Within ML-r2SCAN meta-GGA, a neutral vacancy on the N sublattice in NaSr12Sc3As3N5 (P3) (N-rich) is found to have a formation energy of 3.55 eV.
Within ML-r2SCAN meta-GGA, SrIr (Pm-3m) is found to have a formation energy of 0.06 eV/atom.